Predictions of a model fitted to DFT for known or invented materials (not simulated directly)

We ran ML-r²SCAN+rVV10 with HSE06 band edges on potassium chloride (100) contacted by platinum (100), coincidence cell 2 (remark: this method failed a lab check) and found that its electron barrier is 2.92 eV.

We ran ML-r²SCAN+rVV10 with HSE06 band edges on AlInP₂ (001) [zincblende (100)] contacted by terbium arsenide (100) (remark: this method failed a lab check; 4f levels left out) and found that its electron barrier is 1.58 eV.